Estimated by a model fitted to DFT

## Pm-3m TiRe(100) on top of P3_121 IrGe4(10-11)
ML-predicted r2SCAN+rVV10 results
work of interfacial separation: 4.26 J/m2

## Pnma SrCaGe(001) on top of F-43m CuI(111)A
ML-predicted r2SCAN+rVV10 results
work of interfacial separation: 0.82 J/m2

## Im-3m Mo(100) on top of P-3m1 MgI2(01-11)
ML-predicted r2SCAN+rVV10 results
remark: this method failed a lab check: work of separation
work of interfacial separation: 1.2 J/m2

## P-6m2 ZrTe(10-10) on Cmcm Hf3AlN(001)
ML-predicted r2SCAN+rVV10 results
work of interfacial separation: 1.52 J/m2

## P63/mmc NiAs(10-10) on Fm-3m HgPo(110)
ML-predicted r2SCAN+rVV10 results
work of interfacial separation: 1.11 J/m2

## Pm-3m SrTl(100) on Im-3 IrAs3(100)
ML-predicted r2SCAN+rVV10 results
remark: this method failed a lab check: work of separation
work of interfacial separation: 2.25 J/m2

## Fm-3m SrSe(100) on top of Pn-3m Cu2O(111)
ML-predicted r2SCAN+rVV10 results
work of interfacial separation: 1.08 J/m2

## Pm-3n Mo3Ga(111) on top of P4/nmm ZrSiSe(001)
ML-predicted r2SCAN+rVV10 results
work of interfacial separation: 1.75 J/m2